Machine-learning estimates, not calculations

We ran ML-estimated r²SCAN+rVV10 on YSi2 (001) [I41/amd] deposited on ScPd3 (100) [Pm-3m] and found that its work of separation per unit area is 4.54 J/m².
We ran ML-estimated r²SCAN+rVV10 on Nb (100) [Im-3m] deposited on GaN (110) [F-43m] (remark: this method failed a lab check: work of separation) and found that its work of separation per unit area is 2.9 J/m².
When Sb2Te (0001) [P-3m1] deposited on Hf (10-11) [P63/mmc] is calculated with ML-estimated r²SCAN+rVV10, the work of separation per unit area is 2.33 J/m².
We ran ML-estimated r²SCAN+rVV10 on Mo2C (111) [Pbcn] deposited on Co (0001) [P63/mmc] and found that its work of separation per unit area is 3.79 J/m².